Predictions of a model fitted to DFT for possibly hypothetical materials (not first-principles results)

formula; space group; system; functional; site-exchange energy for two neighboring atoms [eV]
B2Co13La3; #191; La_Co–Co_La double antisite, charge: 0; ML-r2SCAN; 2.8
IrScZn; #63; Ir_Zn–Zn_Ir double antisite, charge: 0; ML-r2SCAN; 1.0
MoO12Sc6; #148; Sc_Mo–Mo_Sc double antisite, charge: 0; ML-r2SCAN; 1.1
HfSe4Zr; #4; Hf_Zr–Zr_Hf double antisite, charge: 0; ML-r2SCAN; -0.1
Na2NiO4Zn; #91; Zn_Na–Na_Zn double antisite, charge: 0; ML-r2SCAN; 0.8
Cu4In6Lu21Te8; #65; In_Te–Te_In double antisite, charge: 0; ML-r2SCAN; 0.7
Ga2MoN2Pd2Ti; #225; Ga_Pd–Pd_Ga double antisite, charge: 0; ML-r2SCAN; 1.3
AlNi5Sn; P63/mmc; Ni and Sn on each other's sites, charge: 0; ML-r2SCAN; 1.4
LN; #2; Li_Nb–Nb_Li double antisite, charge: 0; ML-r2SCAN; 2.0
Ag4As3F19SeSr; #156; Ag_Sr–Sr_Ag double antisite, charge: 0; ML-r2SCAN; 0.4
B3NO3; #194; N_O–O_N double antisite, charge: 0; ML-r2SCAN; 0.9
Lu5Hf3N8; R-3m; Hf and Lu on each other's sites, charge: 0; ML-r2SCAN; -0.1
InLa3N4; Cm; La and In on each other's sites, charge: 0; ML-r2SCAN; 0.6
barium disulfide; #139; S_Ba–Ba_S double antisite, charge: 0; ML-r2SCAN; 5.2
In3NiY8; #186; Ni_Y–Y_Ni double antisite, charge: 0; ML-r2SCAN; 2.9
Hf2Ti6Zr; #191; Hf_Zr–Zr_Hf double antisite, charge: 0; ML-r2SCAN; -0.1
As2Ba5Co5; #12; As_Co–Co_As double antisite, charge: 0; ML-r²SCAN+rVV10; 1.5
GaNi2; #12; Ga_Ni–Ni_Ga double antisite, charge: 0; ML-r2SCAN; 1.0
CuF6Np; #2; F_Np–Np_F double antisite, charge: 0; ML-r2SCAN; 6.1
SSb2Te2; #166; Sb_Te–Te_Sb double antisite, charge: 0; ML-r²SCAN+rVV10; 1.1
NiSc2TiO6; R3; Ti and Ni on each other's sites, charge: 0; ML-r2SCAN; 0.5
Mn3Ni12Sb; P4/mmm; Sb and Mn on each other's sites, charge: 0; ML-r²SCAN+rVV10; 0.5
CoLi2Sn5; #122; Li_Sn–Sn_Li double antisite, charge: 0; ML-r2SCAN; 0.5
Ni3Sn-type Pt3U; -; U_Pt–Pt_U double antisite, charge: 0; ML-r2SCAN; 3.1